A fitted model's guesses for possibly hypothetical materials (not simulated directly):

ML-r²SCAN gives the Ba2ZnY6O12 (-113) surface (No. 2) (from the bulk band edges) an ionisation energy of 5.08 eV. ML-r2SCAN+rVV10 gives the CuCrAs2S6 (010) surface (No. 15) (from the bulk band edges) an ionisation energy of 5.63 eV. ML-r²SCAN gives the Tl3Sc5O12 (1-10) surface (No. 1) (from the bulk band edges) an ionisation energy of 6.29 eV. ML-r2SCAN+rVV10 predicts that the SrMg2As2 (10-11) surface (No. 164) (from the bulk band edges) has an ionisation energy of 3.88 eV. ML-r²SCAN predicts that the (01-12) surface of Ga2O3 (R-3c) (from the bulk band edges) has an ionisation energy of 7.25 eV. ML-HSE gives the V2MoO8 (010) surface (No. 8) (from the bulk band edges) an ionisation energy of 8.57 eV. ML-r²SCAN predicts that the (001) surface of HfGa4Sn3O14 (C2/m) (from the bulk band edges) has an ionisation energy of 7.87 eV. ML-HSE gives the (001) surface of RbGaP2 (P21) (from the bulk band edges) an ionisation energy of 2.15 eV. ML-r²SCAN predicts that the (101) surface of BaZn2N2 (I4/mmm) (from the bulk band edges) has an ionisation energy of 2.67 eV. ML-r2SCAN+rVV10 predicts that the (310) surface of Bi2TeSe4 (I4/m) (from the bulk band edges) has an ionisation energy of 5.29 eV. ML-r²SCAN gives the Ca2In2O5 (010) surface (No. 46) (from the bulk band edges) an ionisation energy of 5.95 eV. ML-HSE predicts that the RbLi2Sb (101) surface (No. 59) (from the bulk band edges) has an ionisation energy of 2.94 eV. ML-r²SCAN predicts that the Rb3Tl(SeO4)2 (01-11) surface (No. 164) (from the bulk band edges) has an ionisation energy of 5.32 eV. ML-r²SCAN gives the (101) surface of YCu2O4 (I41/a) (from the bulk band edges) an ionisation energy of 5.27 eV. ML-HSE predicts that the SePr2MnS5 (001) surface (No. 6) (from the bulk band edges) (remark: 4f levels left out) has an ionisation energy of 5.78 eV. ML-r²SCAN predicts that the (10-1) surface of Ra5SrO6 (C2/m) (from the bulk band edges) has an ionisation energy of 3.15 eV.